Estimates from a network trained on simulations for materials that may not exist:

Crystal & Symmetry & Functional & Bulk modulus K [GPa] \\
\hline
BaRu2C2 & Fddd & ML-r2SCAN & 177 \\
La4SiPTe2 & P2/m & ML-r2SCAN+rVV10 & 64 \\
C18H32O22Y2 & P-1 & ML-r2SCAN & 24.7 \\
Cs3Cd2(CO3)3I & C2/m & ML-r2SCAN & 28.7 \\